Surrogate-model predictions (not calculations):

## orthorhombic Li<sub>2</sub>NiAl<sub>4</sub> in Cmcm, #63
ML-r2SCAN meta-GGA results
daylight through a 10 nm film: 17.6 %

## Fd-3m LaRu<sub>2</sub>(110)/P6<sub>3</sub>/mmc Al<sub>5</sub>C<sub>3</sub>N(0001)
ML-r²SCAN+rVV10 results
interface dipole: 0.45 eV

## hexagonal Pt<sub>9</sub>Li<sub>3</sub>Ni<sub>5</sub> in P-62m, #189
ML-r2SCAN meta-GGA results
daylight through a 10 nm film: 21.4 %

## film of F-43m VFeSb(110) on I-42d MgGeAs<sub>2</sub>(100)
ML-r²SCAN+rVV10 with HSE06 band edges results
conduction offset (film less substrate): -0.01 eV

## α-cobalt orthosilicate, (0 1 0) surface plane
ML-r²SCAN+U results
filled surface states above valence top: 0.201 eV

## monoclinic LiSbSiO<sub>5</sub> in C2/c, #15
ML-r2SCAN meta-GGA results
cohesive energy with spin-orbit coupling: 5.14 eV/atom

## monoclinic C<sub>10</sub>H<sub>8</sub>TiO<sub>6</sub> in C2/c, #15
ML-r²SCAN+rVV10 results
Young's modulus: 20.7 GPa

## K2ZrF6 in P-62m
ML-r2SCAN meta-GGA results
hole mass (in the ab plane): 25.8 m_e

## orthorhombic TlLuO<sub>3</sub> in Ibca, #73
ML-r2SCAN meta-GGA results
Young's modulus: 140 GPa

## tetragonal Er<sub>2</sub>NiCu in P4/mmm, #123
ML-r2SCAN meta-GGA results
states at Fermi level: 0.68 per eV per atom

## rhombohedral Zr<sub>3</sub>Ge<sub>10</sub>Pd<sub>3</sub>Pt<sub>6</sub> in R-3m, #166
ML-r2SCAN meta-GGA results
Debye temperature of the mean phonon frequency: 278 K

## Pm-3m TmMg(110)/Cmcm CaPtO<sub>3</sub>(010) stack
ML-r²SCAN+rVV10 with HSE06 band edges results
remark: this method failed a lab check; 4f levels left out
hole barrier: 2.23 eV

## LuCd2SbO6 in R3
ML-HSE06 hybrid DFT results
estimated least direct gap: 3.41 eV

## triclinic Mn<sub>3</sub>V<sub>3</sub>Te<sub>2</sub>S<sub>16</sub> in P-1, #2
ML-r2SCAN meta-GGA results
Curie Weiss temperature: 0 K

## orthorhombic MgPd<sub>2</sub>PtAl<sub>2</sub> in Pmc2<sub>1</sub>, #26
ML-r2SCAN meta-GGA results
highest plasma frequency: 6.61 eV

## YbHf12MnZn3Ag in P4/mmm
ML-r2SCAN meta-GGA results
daylight through a 10 nm film: 22.4 %